A fitted model's guesses for materials that may not exist (not calculations)

formula & space group & method & result \\
\hline
HfCu$_5$P$_4$Pt$_{28}$ & P4/mmm, tetragonal & ML-r2SCAN & orientation-averaged linear expansion coefficient α(300 K) 9.7 ppm/°C \\
LiTb$_4$Ga$_6$Al$_6$ & Im-3m, cubic & ML-r2SCAN, quasi-harmonic to first order & average linear CTE at room temperature (r2SCAN) 15.2 ppm/°C \\
Th$_2$ZnCr$_2$Tc$_8$Ge$_5$ & Fm-3m, cubic & ML-r2SCAN, quasi-harmonic to first order & average linear CTE at room temperature (r2SCAN) 8.5 ppm/°C \\
Mn$_9$Nb$_{12}$IrRu$_5$ & Fmmm, orthorhombic & ML-r2SCAN+rVV10, quasi-harmonic to first order & average linear CTE at room temperature (r2SCAN) 7.7 ppm/°C \\
TiPb & P6$_3$/mmc, hexagonal & ML-r2SCAN, quasi-harmonic to first order & average linear CTE at room temperature (r2SCAN) 11.6 ppm/°C \\
Ir4ZnGa3 & P4/mmm & ML-r2SCAN & orientation-averaged linear expansion coefficient α(300 K) 9.2 ppm/°C \\
Ca$_6$Pt$_{13}$Ta$_4$ & Im-3m, cubic & ML-r2SCAN & orientation-averaged linear expansion coefficient α(300 K) 9.4 ppm/°C \\
Sm$_5$Rh$_2$Tl & I4/mcm, tetragonal & ML-r2SCAN, quasi-harmonic to first order & average linear CTE at room temperature (r2SCAN) 14.1 ppm/°C \\
Ba3Zr2O7 & I4/mmm & ML-r2SCAN, quasi-harmonic to first order & average linear CTE at room temperature (r2SCAN) 8.8 ppm/°C \\
BaIr$_6$Si$_4$ & P-6m2, hexagonal & ML-r2SCAN, quasi-harmonic to first order & average linear CTE at room temperature (r2SCAN) 7.2 ppm/°C \\
MnO$_2$ & P6/mmm, hexagonal & ML-r2SCAN, quasi-harmonic to first order & average linear CTE at room temperature (r2SCAN) 4.8 ppm/°C \\
GeC & P-3, trigonal & ML-r2SCAN & orientation-averaged linear expansion coefficient α(300 K) 3.9 ppm/°C \\
Cu$_2$NiMo$_2$Ir & Cm, monoclinic & ML-r2SCAN & orientation-averaged linear expansion coefficient α(300 K) 8.5 ppm/°C \\
Al$_4$InGaP$_6$ & P-1, triclinic & ML-r2SCAN+rVV10, quasi-harmonic to first order & average linear CTE at room temperature (r2SCAN) 3.9 ppm/°C \\
Pt$_3$AlN & Pm-3m, cubic & ML-r2SCAN, quasi-harmonic to first order & average linear CTE at room temperature (r2SCAN) 10.2 ppm/°C \\
TaCr$_2$B$_4$ & Immm, orthorhombic & ML-r2SCAN, quasi-harmonic to first order & average linear CTE at room temperature (r2SCAN) 5.9 ppm/°C \\